Estimates, from a fitted model

ML-estimated fundamental gap [eV]:
AuEuPS4 2.2
CaY2Se4 2.4
As1.92Sb0.08O3 3.8
ScN0.96As0.04 1.1
Rb0.99Cs0.01PSe6 2.2
Li3TbSb2 0.50
Ag2In1.94Ga0.06GeSe6 1.6
CaPr2PdO5 2.3
Pb0.5Ge0.5Se 0.79
NaIn(SO3)2 (Pnma) 4.9
Li2Cu2ZrS4 1.8
KHoGeS4 3.1
K6Ta0.55Nb3.45S25 2.0
SiPb1.92Eu0.08S4 2.1
PdS1.75Se0.25 0.8
Ba2InFeO5 2.3
Ca3N1.8As0.2 1.6
Cs2HfK2O4 4.0
La3IrS6Cl 1.9
Cu2.03Zn1.04Ge0.66Si0.279Sn0.031Se4 1.5
Ni0.74P2Pd0.26 0.52
Sm2MgZnS5 2.7
Hg0.8Cd0.2HI 2.8
GaSb0.976Bi0.024 0.60